## cubic Zn2Th [Fd-3m, No. 227]
ML-r2SCAN results
bulk resistivity at room temperature: 43.2 uOhm cm

## delafossite PtCoO2(01-12)/orthorhombic AlGaN2(100) [wurtzite (11-20)] interface, fit 2
ML-r2SCAN+rVV10 with HSE06 band edges results
remark: this method failed a lab check
n-type Schottky barrier: 2.20 eV

## Al0.5Ga0.5N/In0.25Al0.125Ga0.625N on GaN(0001)
ML-HSE06 + SOC results
remark: this method failed a lab check
conduction band offset of In0.25Al0.125Ga0.625N with respect to Al0.5Ga0.5N: -1.10 eV

## tetragonal Zn4IrNi [P4/mmm, No. 123]
ML-r2SCAN results
bulk modulus B0: 152 GPa